Estimates for ideal, clean interfaces

compound; theory; remark; result
K2S3(110) (Cmc2_1)/CuCrO2(1-102) (R-3m) junction; ML-r²SCAN+rVV10; -; work of separation per unit area 0.7 J/m²
InP(110) (F-43m)/CoCr2O4(110) (Fd-3m) junction; ML-r²SCAN+rVV10; -; work of separation per unit area 1.2 J/m²
MoO2(001) (P4_2/mnm)/NaInS2(10-14) (R-3m) junction; ML-r²SCAN+rVV10; this method failed a lab check: work of separation; work of separation per unit area 0.8 J/m²
ScPtSb(110) (F-43m)/BeSe(110) (F-43m) junction; ML-r²SCAN+rVV10; -; work of separation per unit area 0.7 J/m²
TiW(100) (Fd-3m) [bcc (100)]/CuS(0001) (P6_3/mmc) junction; ML-r²SCAN+rVV10; -; work of separation per unit area 5.1 J/m²
Nb2GaC(0001) (P6_3/mmc)/ZrNi3(10-10) (P6_3/mmc) junction; ML-r²SCAN+rVV10; -; work of separation per unit area 5.2 J/m²
P-3m1 TiTe2(0001) on Pm-3m BaMoO3(111); ML-r²SCAN+rVV10; -; work of separation per unit area 1.6 J/m²
Bi4Ge3O12(110) (I-43d)/YAlO3(100) (Pnma) junction; ML-r²SCAN+rVV10; -; work of separation per unit area 1.7 J/m²
R3c BiFeO3(11-20) on Pnma CaZrO3(100); ML-r²SCAN+rVV10; -; work of separation per unit area 2.8 J/m²
Ir(100) (Fm-3m)/YPt2(111) (Fd-3m) junction; ML-r²SCAN+rVV10; -; work of separation per unit area 5 J/m²
FeNi3(110) (Pm-3m)/Cr2O3(01-12) (R-3c) junction; ML-r²SCAN+rVV10; this method failed a lab check: work of separation; work of separation per unit area 2 J/m²
Nb2GaC(0001) (P6_3/mmc)/CaTe(100) (Fm-3m) junction; ML-r²SCAN+rVV10; this method failed a lab check: work of separation; work of separation per unit area 1.5 J/m²
interface between Pd(001) and LiAlO2(100) (γ-LiAlO2 type); ML-r²SCAN+rVV10; this method failed a lab check: a work of adhesion's change between two substrates; interface separation energy 0.8 J/m²
P4/mmm MnIr(110) on Pm-3m PbTiO3(110); ML-r²SCAN+rVV10; this method failed a lab check: work of separation; work of separation per unit area 2 J/m²
TaNi3(001) (Pmmn)/YCu5(10-10) (P6/mmm) junction; ML-r²SCAN+rVV10; -; work of separation per unit area 3.9 J/m²
Pnma PtSi(100) on P6/mmm MgB2(10-10); ML-r²SCAN+rVV10; -; work of separation per unit area 3.4 J/m²